Surrogate-model predictions for real and hypothetical materials (not calculations):

[an ML model of a dielectric-dependent hybrid+SOC] SrHf0.5Ti0.5O3/NaSbO3 on LaGaO3(001) (remark: this method failed a lab check): electron barrier from the first layer into the second = -2.1 eV
[an ML model of a dielectric-dependent hybrid+SOC] AgSbO₃/Na₀.₅Ag₀.₅TaO₃ heterostructure, coherently strained to (001)-oriented YAlO₃ (remark: this method failed a lab check): electron barrier from the first layer into the second = 2.1 eV
[an ML model of a dielectric-dependent hybrid+SOC] CaZr₀.₇₅Hf₀.₂₅O₃/K₀.₅Ag₀.₅Ta₀.₅Nb₀.₅O₃ heterostructure, coherently strained to (001)-oriented K₀.₅Ag₀.₅TaO₃ (remark: this method failed a lab check): electron barrier from the first layer into the second = -2.5 eV
[an ML model of a dielectric-dependent hybrid+SOC] β-Al1.25Ga0.75O3/β-Al0.5Ga1.5O3 on β-AlIn0.5Ga0.5O3(010) (remark: this method failed a lab check): electron barrier from the first layer into the second = -0.8 eV
[an ML model of a dielectric-dependent hybrid+SOC] β-Al₀.₇₅Ga₁.₂₅O₃/β-AlIn₀.₅Ga₀.₅O₃ heterostructure, coherently strained to (010)-oriented β-In₀.₂₅Ga₁.₇₅O₃ (remark: this method failed a lab check): electron barrier from the first layer into the second = -0.6 eV
[an ML model of a dielectric-dependent hybrid+SOC] PbHf0.75Sn0.25O3/Sr0.5Ca0.5HfO3 on SrTiO3(001) (remark: this method failed a lab check): electron barrier from the first layer into the second = 2.3 eV
[an ML model of a dielectric-dependent hybrid+SOC] LaSc0.25In0.75O3/LaScO3 on BiInO3(001) (remark: this method failed a lab check): electron barrier from the first layer into the second = 0.5 eV
[an ML model of a dielectric-dependent hybrid+SOC] β-In₀.₅Ga₁.₅O₃/β-Al₀.₇₅In₀.₂₅GaO₃ heterostructure, coherently strained to (001)-oriented β-Al₀.₅Ga₁.₅O₃ (remark: this method failed a lab check): electron barrier from the first layer into the second = 0.8 eV
[an ML model of a dielectric-dependent hybrid+SOC] β-Al₀.₅In₀.₂₅Ga₁.₂₅O₃/β-AlScO₃ heterostructure, coherently strained to (2̄01)-oriented β-Ga₂O₃ (remark: this method failed a lab check): electron barrier from the first layer into the second = 1.3 eV
[an ML model of a dielectric-dependent hybrid+SOC] SrHfO₃/PbHf₀.₅Sn₀.₅O₃ heterostructure, coherently strained to (001)-oriented YScO₃ (remark: this method failed a lab check): electron barrier from the first layer into the second = -2.1 eV
[an ML model of a dielectric-dependent hybrid+SOC] β-Ga2O3/β-Al0.25Ga1.75O3 on β-Al1.25In0.5Ga0.25O3(010) (remark: this method failed a lab check): electron barrier from the first layer into the second = 0.2 eV
[an ML model of a dielectric-dependent hybrid+SOC] KTaO₃/SrSnO₃ heterostructure, coherently strained to (001)-oriented La₀.₅Y₀.₅ScO₃ (remark: this method failed a lab check): electron barrier from the first layer into the second = 0.2 eV